Predictions of a model fitted to DFT for known or invented materials.

orthorhombic TaCrSr4O8 [Cmmm, no. 65] by ML-DFT-HSE06 → electronic part of the relative permittivity (εel) 3.92